Estimated by a model fitted to DFT

Crystal & Space group & Case & Theory & Result \\
\hline
CuAu-I ordered InGaAs2 & P-4m2 & C on As's site next to Ca on In's site, an ordered alloy & estimated HSE & complex binding energy (positive if bound) for C$_\text{As}$′ + Ca$_\text{In}$′ + h⁺ ⇌ (C$_\text{As}$–Ca$_\text{In}$)′ 0.05 eV \\
wurtzite ZnO & P63mc & Li on Zn's site next to Sb on Zn's site & ML-predicted HSE & complex binding energy (positive if bound) for Fermi energy at mid-gap 1.52 eV \\
diamond cubic Si & Fd-3m & Ba on Si's site next to Nb on Si's site & surrogate HSE & complex binding energy (positive if bound) for Ba$_\text{Si}$′ + Nb$_\text{Si}^{•}$ ⇌ (Ba$_\text{Si}$–Nb$_\text{Si}$)$^{×}$ 1.31 eV \\
4H-SiC & - & K–S complex (K$_\text{i}$–S$_\text{C}$) & estimated HSE & complex binding energy (positive if bound) for S$_\text{C}^{••}$ + K$_\text{i}^{•}$ ⇌ (S$_\text{C}$–K$_\text{i}$)$^{•••}$ -0.93 eV \\
orthorhombic HfO$_{2}$ & Pca2$_{1}$ & C–Ta complex (C$_\text{i}$–Ta$_\text{Hf}$) & ML-HSE & complex binding energy (positive if bound) for neutral defects 1.68 eV \\
AlN & - & Mn–Ge complex (Mn$_\text{i}$–Ge$_\text{Al}$) & ML-predicted HSE & complex binding energy (positive if bound) for Ge$_\text{Al}$′ + Mn$_\text{i}^{×}$ ⇌ (Ge$_\text{Al}$–Mn$_\text{i}$)′ 0.99 eV \\
rutile (TiO$_{2}$) & - & Na–Cl complex (Na$_\text{i}$–Cl$_\text{O}$) & estimated HSE & complex binding energy (positive if bound) for Cl$_\text{O}^{•}$ + Na$_\text{i}^{•}$ ⇌ (Cl$_\text{O}$–Na$_\text{i}$)$^{••}$ -0.02 eV \\
rutile GeO$_{2}$ & P4$_{2}$/mnm & Sc–Ga complex (ScGe–GaGe) & ML-HSE & complex binding energy (positive if bound) for Ga$_\text{Ge}$′ + Sc$_\text{Ge}^{×}$ ⇌ (Ga$_\text{Ge}$–Sc$_\text{Ge}$)′ 0.24 eV \\
GaN & - & Mo–Cd complex (MoGa–CdGa) & ML-predicted HSE & complex binding energy (positive if bound) for neutral defects 2.66 eV \\
theta-Al2O3 & C2/m & As on Al's site next to interstitial vanadium (V, which isn't a vacancy) & ML-HSE & complex binding energy (positive if bound) for As$_\text{Al}^{×}$ + vanadium$_\text{i}^{••}$ ⇌ (As$_\text{Al}$–vanadium$_\text{i}$)$^{••}$ 0.7 eV \\
Ge & - & C–Si complex (C$_\text{i}$–Si$_\text{Ge}$) & ML-predicted HSE & complex binding energy (positive if bound) for neutral defects 0.52 eV \\
monoclinic ZrO$_{2}$ & P2$_{1}$/c & Cl–Sc complex (Cl$_\text{i}$–Sc$_\text{Zr}$) & ML-estimated HSE & complex binding energy (positive if bound) for Sc$_\text{Zr}$′ + Cl$_\text{i}^{×}$ ⇌ (Sc$_\text{Zr}$–Cl$_\text{i}$)′ 0.34 eV \\